Values estimated by a neural network for materials that may not exist.

alpha-AlF$_{6}$Li$_{3}$, $\mathrm{Zr_{Al}}$ center | ML-hybrid DFT (HSE06) (remark: further charges may be stable) | charge-state transition level (0/-) referenced to the VBM: 9.23 eV
two-layer PdOSe slab | ML-r²SCAN+rVV10 (remark: this method failed a lab check) | separation work: 0.426 J/m2
Ba$_{3}$Ti on an amorphous SiO$_{2}$ substrate | ML-DFT (r2SCAN) (remark: a learned potential made the glass; this method failed a lab check) | metal gate effective work function: 2.82 eV
trigonal AgRuS$_{3}$ (P3m1, no. 156) | ML-DFT (r2SCAN) | modulus of rigidity: 24.1 GPa
rhombohedral BiKMg$_{4}$S$_{6}$ (R-3m, no. 166) | ML-hybrid DFT (HSE06) | estimated energy gap: 2.49 eV
R-3m RbErO2(0001) on R-3m Sr3V2O8(0001) | ML-r²SCAN+rVV10 with HSE06 band edges (remark: 4f levels left out) | VBO (RbErO$_{2}$ relative to Sr$_{3}$V$_{2}$O$_{8}$): 1.98 eV
AlSiTe (R-3m) | ML-r²SCAN and r²SCAN+rVV10 | high-frequency dielectric constant: 8.1
orthorhombic Ce$_{2}$Cu$_{13}$Ta$_{4}$Th$_{2}$ (Amm2, no. 38) | ML-DFT (r2SCAN) | K$_{0}$: 122 GPa
amorphous Al oxynitride with 23% N | ML-DFT (r2SCAN) (remark: a learned potential made the glass) | E$_{form}$: -2.62 eV per atom
tetragonal Bi$_{2}$CsCuK$_{4}$ (I4$_{1}$cd, no. 110) | ML-hybrid DFT (HSE06) | estimated energy gap: 1.16 eV
rhombohedral Bi$_{2}$Br$_{35}$Rb$_{11}$Tb$_{6}$ (R-3c, no. 167) | ML-r²SCAN+rVV10 | E$_{f}$: -1.93 eV per atom
monoclinic Ba$_{4}$Bi$_{2}$O (P2$_{1}$/c, no. 14) | ML-r²SCAN+rVV10 | estimated energy gap: 1.02 eV